Estimates, from a fitted model

Columns: ML-estimated heat of formation [eV/atom]; ML-estimated mean atomic volume [Å³]
InSBr is -0.90 27
CuFeRe₂ is 0.07 13.3
Zr₇Ta₃ is -0.05 22
EuBr₂ (#62) is -2.37 31
Y2Ho is -0.08 32
Ti3Si is -0.52 15.9
As₄H₄ is 0.14 16.3
Rb₂NaAuCl₆ is -1.48 28
ScInO₃ is -2.92 12.5
Zr₂Si₅ is -0.65 16.3
PbTi₀.₆₄Hf₀.₃₆O₃ is -2.59 13.3
SrAs is -1.20 31
LaCo0.97Sr0.03O2.982 (Pnma) is -2.60 11.2
SmS₂ is -1.99 21
RuSb₃ is -0.23 24
Cu₀.₉₄Ni₀.₀₆AsO₅.₅H₄ is -1.14 9.7